ML estimates for possibly hypothetical materials (not simulated directly):

CsBiZnTe$_3$ in Cmcm, no. 63 / ML-r2SCAN+rVV10 / hole mass (along c): 0.74 m_e
Tl6TeO6 in R-3, (10-14) surface / ML-r2SCAN / tensile surface stress averaged over directions: 0.27 N/m
Mg$_5$Ca$_2$Ga$_3$N$_2$ in Cmmm, no. 65 / ML-r2SCAN / reflectance (550 nm): 47.6 %
Ti-ended Ti$_5$Si$_3$(10$\bar{1}$1)/Pb(111) interface / ML-r2SCAN+rVV10 (remark: this method failed a lab check) / contact angle: 0 degrees